Surrogate-model predictions

Cu (111) [Fm-3m] on top of SrCuAs (10-12) [P63/mmc] was studied in ML-r2SCAN+rVV10 (remark: this method failed a lab check: work of separation), where its work of separation equals 1.8 J/m^2.

Pt2Ge (10-10) [P-62m] on top of Ir (111) [Fm-3m] was studied in ML-r2SCAN+rVV10, where its work of separation equals 3.8 J/m^2.

Within ML-r2SCAN+rVV10, P63/mmc Hf(10-10) on Pm-3m LaPb3(100) is found to have a work of separation of 2.3 J/m^2.

Within ML-r2SCAN+rVV10, HfTe2 (0001) [P-3m1] on top of Rb2TeCl6 (111) [Fm-3m] (remark: this method failed a lab check: work of separation) is found to have a work of separation of 0.2 J/m^2.

Within ML-r2SCAN+rVV10, CaAg (001) [Cmcm] on top of Sb2Se3 (100) [Pnma] (remark: this method failed a lab check: work of separation) is found to have a work of separation of 1.4 J/m^2.

Within ML-r2SCAN+rVV10, La2O3 (110) [Ia-3] on top of BiInO3 (100) [Pna21] is found to have a work of separation of 1.4 J/m^2.

NbP (103) [I41md] on top of Cu (100) [Fm-3m] was studied in ML-r2SCAN+rVV10, where its work of separation equals 2.9 J/m^2.

Fm-3m Al(100) on P63/mmc SrAgP(10-12) was studied in ML-r2SCAN+rVV10 (remark: this method failed a lab check: work of separation), where its work of separation equals 1.4 J/m^2.

Ni3S2 (10-11) [R32] on top of Pd3Sn (111) [Pm-3m] was studied in ML-r2SCAN+rVV10, where its work of separation equals 1.7 J/m^2.

Ir (100) [Fm-3m] on top of NiAl (111) [Pm-3m] was studied in ML-r2SCAN+rVV10, where its work of separation equals 5 J/m^2.

Within ML-r2SCAN+rVV10, Mo2N (001) [I41/amd] on top of Hf2Si (101) [I4/mcm] is found to have a work of separation of 3.5 J/m^2.

Within ML-r2SCAN+rVV10, Pnnm RuAs2(101) on P42/mnm GeO2(100) is found to have a work of separation of 0.8 J/m^2.